Estimates for ideal, clean interfaces

Task: estimate the ML-predicted r²SCAN+rVV10 result for a tetragonal In(001)/tetragonal FePt(100) stack.
Answer: work of separation 2.88 J/m^2

Q: What does ML-predicted r²SCAN+rVV10 give for Fm-3m ZrB12(100) on Fd-3m HfMo2(110)?
A: The work of separation is 5.46 J/m^2.

Task: estimate the ML-predicted r²SCAN+rVV10 result for a monoclinic ZrS$_3$(001)/cubic AgCl(100) stack.
Answer: work of separation 0.41 J/m^2

Task: estimate the ML-predicted r²SCAN+rVV10 result for P-3m1 NiTe2(0001) on Im-3m W(111).
Answer: work of separation 2.5 J/m^2

Task: estimate the ML-predicted r²SCAN+rVV10 result for an orthorhombic CoB(001)/cubic Mo$_3$Ge(110) stack.
Answer: work of separation 4.78 J/m^2

Q: What does ML-predicted r²SCAN+rVV10 give for a trigonal PdTe$_2$(0001)/cubic YPt$_3$(100) stack?
A: The work of separation is 2.28 J/m^2.

Task: estimate the ML-predicted r²SCAN+rVV10 result for a film of Zn(0001) on Pd$_2$Si(10$\bar{1}$1) (remark: this method has passed no lab check, and failed one on pairs that react).
Answer: work of separation 2.13 J/m^2

Task: estimate the ML-predicted r²SCAN+rVV10 result for a tetragonal TiH$_2$(112)/cubic Ag(111) stack.
Answer: work of separation 1.64 J/m^2

Q: What does ML-predicted r²SCAN+rVV10 give for a cubic AgBr(100)/cubic TiCoSb(110) stack?
A: The work of separation is 1.34 J/m^2.

Task: estimate the ML-predicted r²SCAN+rVV10 result for a hexagonal PtSn(10$\bar{1}$0)/monoclinic Pt$_5$Se$_4$(001) stack.
Answer: work of separation 1.23 J/m^2

Task: estimate the ML-predicted r²SCAN+rVV10 result for an orthorhombic PbBr$_2$(001)/orthorhombic InSbS$_3$(001) stack.
Answer: work of separation 0.23 J/m^2

Task: estimate the ML-predicted r²SCAN+rVV10 result for a film of Hf(0001) on HfN(110) (remark: this method has passed no lab check, and failed one on pairs that react).
Answer: work of separation 3.76 J/m^2

Q: What does ML-predicted r²SCAN+rVV10 give for a hexagonal Lu(10$\bar{1}$0)/tetragonal ZrO$_2$(100) stack (remark: this method failed a lab check: work of separation)?
A: The work of separation is 2.81 J/m^2.

Q: What does ML-predicted r²SCAN+rVV10 give for Cmcm ZrSi(010) on Pm-3m SrTiO3(100) (remark: this method failed a lab check: work of separation)?
A: The work of separation is 1.92 J/m^2.

Q: What does ML-predicted r²SCAN+rVV10 give for P21/m Pt6Si5(001) on Cmcm CaPtO3(001) (remark: this method failed a lab check: work of separation)?
A: The work of separation is 2.43 J/m^2.

Q: What does ML-predicted r²SCAN+rVV10 give for Im-3m W(110) on F-43m ZnTe(110) (remark: this method failed a lab check: work of separation)?
A: The work of separation is 1.8 J/m^2.

Q: What does ML-predicted r²SCAN+rVV10 give for a tetragonal Zr$_3$Te(100)/cubic Pt(100) stack?
A: The work of separation is 4.79 J/m^2.

Q: What does ML-predicted r²SCAN+rVV10 give for Fm-3m ThGe(100) on I-42m Cu2CdSnS4(001) (remark: this method failed a lab check: work of separation)?
A: The work of separation is 1.21 J/m^2.

Task: estimate the ML-predicted r²SCAN+rVV10 result for Pm-3n W(100) on Pm-3n Nb3Te(110).
Answer: work of separation 5.68 J/m^2

Task: estimate the ML-predicted r²SCAN+rVV10 result for a cubic DyH$_2$(110)/cubic InAs(110) stack (remark: this method failed a lab check: work of separation).
Answer: work of separation 1.15 J/m^2

Task: estimate the ML-predicted r²SCAN+rVV10 result for a film of Ca(111) on Sr-ended SrMoO$_3$(001) (remark: this method has passed no lab check, and failed one on pairs that react).
Answer: work of separation 1.09 J/m^2

Task: estimate the ML-predicted r²SCAN+rVV10 result for a tetragonal Hf$_5$Te$_4$(100)/cubic TmAu(100) stack.
Answer: work of separation 1.58 J/m^2

Q: What does ML-predicted r²SCAN+rVV10 give for a film of Al$_3$Sc(111) on S-ended Ti$_2$SC(0001) (remark: this method has passed no lab check, and failed one on pairs that react)?
A: The work of separation is 1.94 J/m^2.

Q: What does ML-predicted r²SCAN+rVV10 give for a cubic HfRu(100)/cubic TiRu(111) stack?
A: The work of separation is 4.86 J/m^2.

Q: What does ML-predicted r²SCAN+rVV10 give for an orthorhombic LaRh(010)/rhombohedral Ti$_5$Al$_2$C$_3$(0001) stack?
A: The work of separation is 2.63 J/m^2.

Task: estimate the ML-predicted r²SCAN+rVV10 result for a cubic Ag(110)/hexagonal LiPd(10$\bar{1}$0) stack.
Answer: work of separation 2.91 J/m^2

Task: estimate the ML-predicted r²SCAN+rVV10 result for an orthorhombic NbB(010)/cubic CoGa(110) stack.
Answer: work of separation 4.12 J/m^2

Q: What does ML-predicted r²SCAN+rVV10 give for a cubic Rh(110)/cubic NdZn(100) stack?
A: The work of separation is 4.45 J/m^2.

Q: What does ML-predicted r²SCAN+rVV10 give for a hexagonal Mo$_2$GaC(0001)/cubic VRh$_3$(111) stack?
A: The work of separation is 5.46 J/m^2.

Q: What does ML-predicted r²SCAN+rVV10 give for a rhombohedral Bi$_4$Se$_3$(0001)/trigonal Ti$_2$O(01$\bar{1}$1) stack?
A: The work of separation is 2 J/m^2.

Task: estimate the ML-predicted r²SCAN+rVV10 result for Fd-3m LaMg2(100) on R-3m LiPb(10-11).
Answer: work of separation 1.68 J/m^2

Task: estimate the ML-predicted r²SCAN+rVV10 result for P6/mmm TaB2(10-11) on P63/mcm Y5Si3(10-10).
Answer: work of separation 3.26 J/m^2